## silicon-antimony-tellurium-selenium glass (14 at.% Si, 11 at.% Sb, 68 at.% Te and 7 at.% Se)
ML-r2SCAN results
remark: a learned potential made the glass
static dielectric constant: 23.2

## Zr3Au on an a-HfO2 substrate
ML-r2SCAN results
remark: a learned potential made the glass
unrelaxed work of separation: 3.33 J/m²